These calculated values have been blurred a little, so none is exact

θ-Al2O3, Ga replacing an Al atom paired with a V_Al vacancy | approximate HSE06 | transition level above valence band (0/-1) 1.46 eV
monoclinic ZrO2, F on O's site next to La on Zr's site | approximate HSE06 (remark: the host may rearrange around F_O–La_Zr(+2)) | +2/+1 charge-state transition energy above the VBM 0.55 eV
monoclinic HfO2, H at an interstitial site next to Ti at a site normally held by Hf | approximate HSE06 | transition level above valence band (+1/0) 3.66 eV
zinc-blende GaAs [F-43m], empty Ga lattice site adjacent to the Zn_Ga substitutional defect | approximate HSE06 (remark: Zn_Ga–v_Ga(0) can rearrange into a lower defect; the host may rearrange around Zn_Ga–v_Ga(0); the host may rearrange around Zn_Ga–v_Ga(-1); Zn_Ga–v_Ga can rearrange into a lower defect) | transition level above valence band (0/-1) 0.31 eV